Approximate values from a learned model for real and hypothetical materials (not calculations).

With ML-r2SCAN+U, we obtain for MgCoV(BiO4)2Sb2 [P-1] a T_D of 285 K.
With ML-r2SCAN+rVV10, we obtain for cubic Pd (110) with a tetragonal La2BiO2 (101) overlayer an interfacial contact potential of -1.97 eV.
With ML-r²SCAN, we obtain for Ba8Pt4Pd [Cm] a v_F,rms of 3.30 ×10⁵ m/s.
With ML-r²SCAN, we obtain for HfFeRh2 [I4/mmm] a (ρλ)_max (worst transport axis) of 16.6 ×10⁻¹⁶ Ω m².